Estimates, from a fitted model

For each compound: ML-estimated E_g [electron-volts]; ML-estimated bulk modulus [GPa]; ML-estimated rigidity modulus [GPa]
Ca0.1NdAs2Zn0.9Ag: 0.57 68 37
Si0.8Ge0.2Cl2: 4.28 11.0 5.9
TiBeFe2Bi2O8: 1.76 101 47
Rh0.1Cr1.9O3: 2.78 229 110
cubic Li2KCuF6 (Fm-3m): 3.21 45.4 24
Sr0.03Ba0.97O: 4.24 74 36
HfNa2PbSe4 (C2/c): 1.39 37.8 22
hexagonal Bi3BTeS9 (P63): 1.22 30.2 14
Ba3Dy2P4Se16: 2.18 29.3 14
Rh2Cl4O13: 2.98 25.4 16
EuRuPtO6: 0.90 147 54
Li1.8Na0.2CO3: 6.81 40.3 25
TlSbGe2Te6: 0.54 27.0 12
GaNaO4Sn: 3.93 109 52
Na2Ga2GeO6: 4.46 67 32
BaLaCuS3: 2.38 53 29
AlAs0.4Sb0.6: 1.65 64 36
cubic Sr0.8Ba0.2F2 (Fm-3m): 10.47 66 32
EuB0.9Ga0.1N2: 2.07 146 65
GeSe0.62S0.38: 1.32 38.3 21
FeP(SeO3)3: 2.77 44.4 26
Rb4Ge3Bi6O17: 3.09 51 28
Nb2AgTe10P: 0.55 26.9 13
Mg0.73Zn0.27O: 5.62 160 110
Si0.9Sn0.1: 0.88 88 55
K0.8Rb0.2InS2: 3.08 26.9 14
CeB66: 1.01 207 170
Ta0.5Hf0.5N0.43O1.57: 2.36 221 110
K4Co2Pd2S7: 1.16 28.8 14
K0.98Rb0.02HN2O6: 4.36 16.7 7.9
RbCdI3: 3.06 14.9 7.0
Y7Br10: 0.86 28.2 15